ordered Zr0.5Ti0.5O2 [Amm2], native Zr interstitial by ML-DD-RSH-CAM (remark: further charges may be stable) => (0/+) thermodynamic transition level below the conduction band edge 0.76 eV
MgSiAsP [Cc], Mg-site Zn by ML-HSE06 hybrid DFT (remark: further charges may be stable) => (0/+) thermodynamic transition level below the conduction band edge 2.03 eV
InAl2Sb3 (indium aluminum antimonide) [P-6m2], Sb-on-In antisite by ML-HSE06 hybrid DFT (remark: further charges may be stable) => (0/+) thermodynamic transition level below the conduction band edge 0.65 eV
BaBi2SnS6 [P21/m], As on Sn's site by ML-DD-RSH-CAM (remark: further charges may be stable) => (0/+) thermodynamic transition level below the conduction band edge 0.56 eV
GeIrSe [P21], Se-site N by ML-HSE06 hybrid DFT (remark: further charges may be stable) => (0/+) thermodynamic transition level below the conduction band edge 1.09 eV
IrBiS (iridium bismuth sulfide) [Pca21], S-site F by ML-HSE06 hybrid DFT (remark: further charges may be stable) => (0/+) thermodynamic transition level below the conduction band edge 0.11 eV
ordered Rb0.4Li0.6Br [P-1], native Br interstitial by ML-r²SCAN+rVV10 with HSE06 band edges (remark: further charges may be stable) => (0/+) thermodynamic transition level below the conduction band edge 4.06 eV
wurtz-stannite Ag2CdSiS4, Cd-site In by ML-DD-RSH-CAM (remark: further charges may be stable) => (0/+) thermodynamic transition level below the conduction band edge 0.45 eV
BiIrSe (bismuth iridium selenide) [P213], Se-site Br by ML-r²SCAN with HSE06 band edges (remark: further charges may be stable) => (0/+) thermodynamic transition level below the conduction band edge 0.01 eV
TbPS4 [I41/amd], F on S's site by ML-r²SCAN with HSE06 band edges (remark: further charges may be stable; 4f levels left out) => (0/+) thermodynamic transition level below the conduction band edge 1.61 eV
Ga2SiSe [I-42d], Ga-site Au by ML-r²SCAN with HSE06 band edges (remark: further charges may be stable) => (0/+) thermodynamic transition level below the conduction band edge 1.57 eV
Bi2(SeO3)3 [P21/c], N on O's site by ML-HSE06 hybrid DFT (remark: further charges may be stable) => (0/+) thermodynamic transition level below the conduction band edge 3.83 eV
aluminum fluoride [R-3c], F-site Te by ML-HSE06 hybrid DFT (remark: further charges may be stable) => (0/+) thermodynamic transition level below the conduction band edge 5.92 eV
InGaSb2 [I-42d], Si on Ga's site by ML-HSE06 hybrid DFT (remark: further charges may be stable) => (0/+) thermodynamic transition level below the conduction band edge 0.00 eV
hexaindium heptasulfide [P21/m], S-site F by ML-HSE06 hybrid DFT (remark: further charges may be stable) => (0/+) thermodynamic transition level below the conduction band edge 0.00 eV
La3Cu3As4 (lanthanum copper arsenide) [I-43d], Cu-on-As antisite by ML-HSE06 hybrid DFT (remark: further charges may be stable) => (0/+) thermodynamic transition level below the conduction band edge 0.52 eV
orthorhombic perovskite praseodymium indate, O-site F by ML-r²SCAN with HSE06 band edges (remark: further charges may be stable; 4f levels left out) => (0/+) thermodynamic transition level below the conduction band edge 0.00 eV
BaSnSb2S6 [P-1], Ba-on-Sn antisite by ML-r²SCAN with HSE06 band edges (remark: further charges may be stable) => (0/+) thermodynamic transition level below the conduction band edge 1.51 eV
BeInPS [R3m], S-on-P antisite by ML-HSE06 hybrid DFT (remark: further charges may be stable) => (0/+) thermodynamic transition level below the conduction band edge 0.10 eV
zinc silicon phosphide [P63mc], native P interstitial by ML-r²SCAN with HSE06 band edges (remark: further charges may be stable) => (0/+) thermodynamic transition level below the conduction band edge 0.83 eV
silica [I-42d], O-site C by ML-r²SCAN with HSE06 band edges (remark: further charges may be stable) => (0/+) thermodynamic transition level below the conduction band edge 5.92 eV
strontium stannate [Pnma], interstitial H by ML-HSE06 hybrid DFT (remark: further charges may be stable) => (0/+) thermodynamic transition level below the conduction band edge 0.00 eV
BeZnGe2As4 [I-4], As vacancy by ML-HSE06 hybrid DFT (remark: further charges may be stable) => (0/+) thermodynamic transition level below the conduction band edge 1.15 eV
Cd4OS3 [Pmn21], Cd-site Nd by ML-r²SCAN with HSE06 band edges (remark: further charges may be stable; 4f levels left out) => (0/+) thermodynamic transition level below the conduction band edge 0.01 eV
BeWO3F2 [Cmcm], O-site Br by ML-r²SCAN with HSE06 band edges (remark: further charges may be stable) => (0/+) thermodynamic transition level below the conduction band edge 1.12 eV
CeCoHg3BiP6 [P-1], Te on Bi's site by ML-r²SCAN with HSE06 band edges (remark: further charges may be stable) => (0/+) thermodynamic transition level below the conduction band edge 0.10 eV
CaCuP [P63/mmc], Ga on P's site by ML-HSE06 hybrid DFT (remark: further charges may be stable) => (0/+) thermodynamic transition level below the conduction band edge 0.69 eV
scandium tantalate [C2/c], Ta-on-Sc antisite by ML-HSE06 hybrid DFT (remark: further charges may be stable) => (0/+) thermodynamic transition level below the conduction band edge 0.79 eV
Ag2In2Se3S [C2], Si on In's site by ML-r²SCAN+rVV10 with HSE06 band edges (remark: further charges may be stable) => (0/+) thermodynamic transition level below the conduction band edge 0.00 eV
tungsten disulfide [R3m], S-site Br by ML-HSE06 hybrid DFT (remark: further charges may be stable) => (0/+) thermodynamic transition level below the conduction band edge 0.31 eV
KCdSb [P4/nmm], Si on Cd's site by ML-r²SCAN+rVV10 with HSE06 band edges (remark: further charges may be stable) => (0/+) thermodynamic transition level below the conduction band edge 0.04 eV
BiIn2LaS6 [P21/m], La on In's site by ML-r²SCAN+rVV10 with HSE06 band edges (remark: further charges may be stable) => (0/+) thermodynamic transition level below the conduction band edge 2.07 eV